We used a machine-learned model to estimate what the named method would give for every value below; these are not calculations or measurements. Some random noise has been added.

As for a defect pair in silicon with one La atom in place of a host Si atom next to the Re_Si substitutional defect, the pair dissociation energy (energy needed to split the neutral pair into isolated neutral defects) with surrogate HSE06 comes out at 2.5 eV.
According to surrogate HSE06, the attachment energy (one extra neutral interstitial joining a neutral cluster, positive if bound) for Ge containing the Nb interstitial attached to the vacancy-centred Be4V cluster equals 2.33 eV.
Surrogate r2SCAN predicts the separation energy per unit area (after relaxation, impurity kept on the side that minimizes the energy) for Sb(0001) bonded to WO2(111) (tugarinovite structure) with O at an areal density of 13.7 nm^-2 in between (remark: not checked against measurements) to be 0.5 J/m².
With surrogate HSE06, the neutral-pair binding energy (positive when the pair is more stable than its separate neutral parts) for an extra O atom between lattice sites next to F at a site normally held by P in zinc-blende InP is about 2.6 eV.
The association energy (energy released on pairing, with all species neutral) for a single Cr interstitial immediately neighbouring a single Mo interstitial in SiC (F-43m), according to surrogate HSE06, is 3.0 eV.
Note on interstitial Ni at the interface of Ge(001) with an overlayer of Nb (bcc) (remark: an idealized interface): segregation energy (negative when the best interface site is more stable than a site inside the semiconductor) with surrogate r2SCAN is -1.8 eV.
The value we adopt for the surrogate r2SCAN relaxed work of separation of tungsten carbide-type TaN(10-10) coated with TiN(001), with S impurities at 9.5e14 cm⁻² at the boundary (remark: not checked against measurements) is 0.02 J/m².
Based on surrogate HSE06, the pair binding energy for Sb at a site normally held by In paired with one Cu atom in place of a host In atom at nearest-neighbour distance in In0.5Ga0.5As, with In and Ga in alternate (001) planes (the real alloy is mostly random) (remark: all defects neutral) is estimated at 0.9 eV.
Surrogate r2SCAN impurity-modified work of separation for the Ag(111)/W5Si3-type Mo5Si3(101) stack with a sheet density of 1.3e15 N atoms per cm² between the layers (remark: not checked against measurements): 0.2 J/m2.
Going by surrogate HSE06, the pair binding energy (energy of the isolated neutral defects minus that of the neutral pair) for Pd at an interstitial site next to substitutional Ti in silicon should be 2.0 eV.
When the Co_Ge substitutional defect paired with the Cr interstitial at nearest-neighbour distance in SiGe is treated with surrogate HSE06, the pair dissociation energy (energy needed to split the neutral pair into isolated neutral defects) is 1.9 eV.
For a vacancy left by a missing Zn atom immediately neighbouring Sr substituting for Zn in zinc-blende ZnTe, the pair binding strength (energy by which the neutral pair lies below its separate neutral constituents) expected from surrogate HSE06 is 0.5 eV.
Surrogate r2SCAN | K(110)/N-ended ε-Fe2N-type Ta2N(0001) with B at 0.83 monolayer coverage between film and substrate (remark: not checked against measurements) | relaxed work of separation (cost per unit area of detaching the film, with the impurity on the more favourable face) | 1.0 J/m2
Estimated pair binding energy for a defect pair in silicon with an interstitial Pt atom next to W at a site normally held by Si (remark: all defects neutral) (surrogate HSE06): 1.5 eV.
The predicted work of separation for the Nb(110)/rock salt-type NaCl(110) junction incorporating F at 1/2 monolayer coverage (remark: this method failed a lab check: a work of adhesion's change between two substrates), using surrogate r2SCAN+rVV10, is about 0.7 J/m2.
The table lists the surrogate HSE06 attachment energy (one extra neutral interstitial joining a neutral cluster, positive if bound) for a vacancy with one Se on neighbouring lattice sites in Ge (Fd-3m) after capturing an extra H atom between lattice sites as about 2.3 eV.
